Properties predicted by machine learning for known or invented materials (not first-principles results):

| crystal | space group | theory | C66 [GPa] |
|---|---|---|---|
| PdIr₃Ni₄ | Pm, no. 6 | ML-DFT (r2SCAN) | 110.8 |
| Pt₂MnAl | P4/mmm, no. 123 | ML-DFT (r2SCAN) | 92.6 |